Estimates for ideal, clean interfaces

At the surrogate r2SCAN+rVV10 level, a P42/nmc HfO2(100)/I-42m Cu2WS4(001) stack shows a work of separation of 0.4 J/m². According to surrogate r2SCAN+rVV10, a P63/mmc C(0001)/P3121 B2O3(01-11) stack (remark: this method failed a lab check: work of separation) has a work of separation of 0.26 J/m². At the surrogate r2SCAN+rVV10 level, the ruthenium diboride-type OsB2(110)/Sb(0001) interface (remark: this method has passed no lab check, and failed one on pairs that react) shows a work of separation of 1.24 J/m². At the surrogate r2SCAN+rVV10 level, a Fm-3m InTe(110)/P63/mmc BN(0001) stack (remark: this method failed a lab check: work of separation) shows a work of separation of 0.32 J/m². According to surrogate r2SCAN+rVV10, a P63/mmc BaAgSb(0001)/Fddd RuGa2(010) stack has a work of separation of 1.05 J/m². According to surrogate r2SCAN+rVV10, Pnma Ru2Si(100) on P63/mmc Sr(10-10) has a work of separation of 2.74 J/m². According to surrogate r2SCAN+rVV10, a Pm-3m LaSn3(111)/P63/mmc Sr(0001) stack has a work of separation of 1.47 J/m². At the surrogate r2SCAN+rVV10 level, Pt3Sn(111) on Al2O3(100) (β-gallia structure) (remark: this method failed a lab check: a work of adhesion's change between two substrates) shows a work of separation of 0.6 J/m². According to surrogate r2SCAN+rVV10, a Pm-3m TiRu(100)/Fm-3m CaO(100) stack (remark: this method failed a lab check: work of separation) has a work of separation of 1.33 J/m². According to surrogate r2SCAN+rVV10, a P4/mbm Nb3B2(100)/P4/nmm PbClF(001) stack (remark: this method failed a lab check: work of separation) has a work of separation of 1.43 J/m². At the surrogate r2SCAN+rVV10 level, a Fd-3m Ge(111)/C2/m In2Ge2O7(110) stack shows a work of separation of 1.42 J/m². At the surrogate r2SCAN+rVV10 level, Pm-3m LaPb3(100) on P42/mnm MoO2(100) shows a work of separation of 1.82 J/m². At the surrogate r2SCAN+rVV10 level, the ilmenite-type MgTiO3(10−14)/Ti(0001) interface (remark: this method failed a lab check: a work of adhesion's change between two substrates) shows a work of separation of 2.43 J/m². At the surrogate r2SCAN+rVV10 level, a P21 HfZrO4(001) [ferroelectric hafnia (100)]/F-43m BN(100) stack shows a work of separation of 5.08 J/m². At the surrogate r2SCAN+rVV10 level, a P63/mmc AgAlO2(10-10)/Ima2 Ba2In2O5(100) stack shows a work of separation of 1.31 J/m². At the surrogate r2SCAN+rVV10 level, the Ti-ended Mn5Si3-type Ti5Si3(10−11)/Tl(0001) interface (remark: this method has passed no lab check, and failed one on pairs that react) shows a work of separation of 1.8 J/m².